amorphous Sn62Zn24Sb14 oxide | ML-r²SCAN+rVV10 (remark: a learned potential made the glass) | density 6.36 g/cm^3
amorphous Mg36Te37S27 | ML-r²SCAN+rVV10 (remark: a learned potential made the glass) | density 4.15 g/cm^3
a-Fe₀.₆₇Nb₀.₁₆La₀.₁Al₀.₀₇ | ML-r²SCAN (remark: a learned potential made the glass) | density 7.22 g/cm^3
amorphous Bi63In27B10 oxide | ML-r²SCAN+rVV10 (remark: a learned potential made the glass) | density 7.72 g/cm^3
a-Ca₀.₇₃Ti₀.₂₂W₀.₀₅ | ML-r²SCAN (remark: a learned potential made the glass) | density 2.20 g/cm^3
non-crystalline Hf₀.₅₂Sc₀.₄₈O₁.₇₆ | ML-r²SCAN+rVV10 (remark: a learned potential made the glass) | density 7.07 g/cm^3
non-crystalline Ge₀.₄₂As₀.₀₉Te₀.₄₉ | ML-r²SCAN+rVV10 (remark: a learned potential made the glass) | density 5.42 g/cm^3
amorphous Zr47Ni25Cu20W8 | ML-r²SCAN (remark: a learned potential made the glass) | density 8.33 g/cm^3
non-crystalline Te₀.₄₈Ta₀.₂₈Si₀.₂₄O₂.₁₄ | ML-r²SCAN+rVV10 (remark: a learned potential made the glass) | density 5.41 g/cm^3
non-crystalline Al₀.₇Ta₀.₂₆Hf₀.₀₄O₁.₇₈ | ML-r²SCAN+rVV10 (remark: a learned potential made the glass) | density 5.22 g/cm^3
non-crystalline Ti₀.₆₃Ta₀.₁₉Al₀.₁₁Nb₀.₀₇O₂.₀₇₅ | ML-r²SCAN+rVV10 (remark: a learned potential made the glass) | density 4.85 g/cm^3
non-crystalline HfOxNy (O:N = 90:10) | ML-r²SCAN+rVV10 (remark: a learned potential made the glass) | density 9.68 g/cm^3
non-crystalline Ti₀.₀₉Si₀.₂₅Se₀.₆₆ | ML-r²SCAN+rVV10 (remark: a learned potential made the glass) | density 3.48 g/cm^3
non-crystalline Si₀.₄₂Ge₀.₃B₀.₂₈O₁.₈₆ | ML-r²SCAN+rVV10 (remark: a learned potential made the glass) | density 2.61 g/cm^3
amorphous Ni38B55Ga7 | ML-r²SCAN (remark: a learned potential made the glass) | density 6.55 g/cm^3
amorphous Al65Sc35 oxide | ML-r²SCAN+rVV10 (remark: a learned potential made the glass) | density 3.38 g/cm^3
non-crystalline In₀.₄₂Zn₀.₃₄Ga₀.₂₄O₁.₃₃ | ML-r²SCAN+rVV10 (remark: a learned potential made the glass) | density 6.12 g/cm^3
non-crystalline Al₀.₆₅Si₀.₂₆Mg₀.₀₉O₁.₅₈₅ | ML-r²SCAN+rVV10 (remark: a learned potential made the glass) | density 2.90 g/cm^3
amorphous Ti54Ta42Ga4 oxide | ML-r²SCAN+rVV10 (remark: a learned potential made the glass) | density 5.81 g/cm^3
non-crystalline Ta₀.₀₆Se₀.₉₄ | ML-r²SCAN+rVV10 (remark: a learned potential made the glass) | density 4.40 g/cm^3
non-crystalline AlSiHfOxNy (Al:Si:Hf = 81:16:3, O:N = 84:16) | ML-r²SCAN+rVV10 (remark: a learned potential made the glass) | density 3.33 g/cm^3
a-Co₀.₅₄Pd₀.₁₆Zr₀.₀₈Si₀.₂₂ | ML-r²SCAN (remark: a learned potential made the glass) | density 8.14 g/cm^3
non-crystalline Ge₀.₇₇Mg₀.₁₈Ta₀.₀₅O₁.₈₄₅ | ML-r²SCAN+rVV10 (remark: a learned potential made the glass) | density 4.20 g/cm^3
amorphous Ni72Zr28 oxide | ML-r²SCAN+rVV10 (remark: a learned potential made the glass) | density 5.67 g/cm^3
non-crystalline Ag₀.₀₂Se₀.₉₈ | ML-r²SCAN+rVV10 (remark: a learned potential made the glass) | density 4.32 g/cm^3
non-crystalline Hf₀.₅₉Ta₀.₂₇Si₀.₁₄O₂.₁₃₅ | ML-r²SCAN+rVV10 (remark: a learned potential made the glass) | density 7.92 g/cm^3
amorphous Al65Ta25Pb10 oxide | ML-r²SCAN+rVV10 (remark: a learned potential made the glass) | density 5.42 g/cm^3
amorphous Ag38In38Zn24 oxide | ML-r²SCAN+rVV10 (remark: a learned potential made the glass) | density 6.85 g/cm^3
amorphous Al42Ni29Hf29 | ML-r²SCAN (remark: a learned potential made the glass) | density 8.58 g/cm^3
non-crystalline Y₀.₇₅W₀.₂₅O₁.₈₇₅ | ML-r²SCAN+rVV10 (remark: a learned potential made the glass) | density 5.81 g/cm^3
non-crystalline Te₀.₄Y₀.₂₃Zr₀.₂₁Sc₀.₁₆O₁.₈₀₅ | ML-r²SCAN+rVV10 (remark: a learned potential made the glass) | density 5.19 g/cm^3
amorphous As60Ti26Se14 | ML-r²SCAN+rVV10 (remark: a learned potential made the glass) | density 4.91 g/cm^3